Estimates for ideal, clean interfaces

We ran ML-predicted r²SCAN+rVV10 on Pm-3m VTc(100) on P-3m1 Ni2In3(01-11) and found that its work of separation W_sep is 3.81 J/m².
When Ba(110) on Al-ended AlB2(0001) (aluminium diboride structure) is calculated with ML-predicted r²SCAN+rVV10 (remark: this method has passed no lab check, and failed one on pairs that react), the work of separation W_sep is 1.49 J/m².